Ac6CuTe4 (space group I4/mmm), (103) surface
functional: ML-r2SCAN+rVV10
work function φ: 2.74 eV

C4H10CoKN2O7 (space group No. 13)
functional: ML-r2SCAN+U
elastic shear modulus: 9.4 GPa

As4PtBO3N (space group No. 129), (0 0 1) face
functional: ML-LDA
work function φ: 5.11 eV

I4/mcm Ta2B(001) on P213 RuSi(110)
functional: ML-r2SCAN+rVV10 with HSE06 band edges
remark: this method failed a lab check
n-SBH: 0.43 eV

HfSi2(010) (Cmcm) deposited on Ru2Si(010) (Pnma), lattice match 3
functional: ML-r2SCAN+rVV10
remark: this method failed a lab check
W_sep: 4.54 J m⁻²

fcc Pd, Cu in dilute solid solution
functional: ML-r2SCAN
solution energy relative to the elemental solute: -0.19 eV

Se34Ge25As23Si18 glass
functional: an ML model of a learned potential
mass density ρm: 4.14 g/cm³

YZn/β-Ga2O3(010) stack
functional: ML-r2SCAN with HSE06 band edges
remark: this method failed a lab check
n-SBH: 0.06 eV